Estimates, from a fitted model

Chapter 3 focuses on PaTe₁₃, with an ML-estimated formation enthalpy of -0.06 eV/atom.
Chapter 3 focuses on UBi₆O₁₂ (space group R3̄, #148), with an ML-estimated formation enthalpy of -1.73 eV/atom.